Estimated by a model fitted to DFT

MAX-phase Ti$_{2}$AlN(0001)/tetragonal ZrS(001) interface by ML-estimated r2SCAN+rVV10 -> ideal work of separation 2.9 J m-2
CsCl-type TbZn(100)/cubic LiZn(111) interface by ML-estimated r2SCAN+rVV10 -> ideal work of separation 1.8 J m-2
tetragonal NbTe$_{4}$(100)/tetragonal Y$_{2}$Ge$_{2}$O$_{7}$(001) interface by ML-estimated r2SCAN+rVV10 (remark: this method failed a lab check: work of separation) -> ideal work of separation 0.5 J m-2
fcc Ag(110)/hexagonal Mg(0001) interface by ML-estimated r2SCAN+rVV10 -> ideal work of separation 1.8 J m-2